## F5HfIn in P21/c
ML-DFT (r2SCAN) results
electronic polarisability: 10.7 Å³ per formula unit

## S3Sr2 in I41md
ML-hybrid DFT (HSE06) results
electronic polarisability: 16.8 Å³ per formula unit

## As2ErKO8 in P2/c
ML-hybrid DFT (HSE06) results
electronic polarisability: 16.3 Å³ per formula unit

## B12Be3Bi3O33Sc3Y2 in I4/m
ML-DFT (r2SCAN) results
electronic polarisability: 51.4 Å³ per formula unit

## Mg4MnO8Pt in Cmmm
ML-hybrid DFT (HSE06) results
electronic polarisability: 18.0 Å³ per formula unit

## Co12I12Sr in P31c
ML-hybrid DFT (HSE06) results
electronic polarisability: 85 Å³ per formula unit

## N2TeY2 in P321
ML-DFT (r2SCAN) results
electronic polarisability: 16.2 Å³ per formula unit

## I3RbSr in Cmcm
ML-DFT (r2SCAN) results
electronic polarisability: 23.0 Å³ per formula unit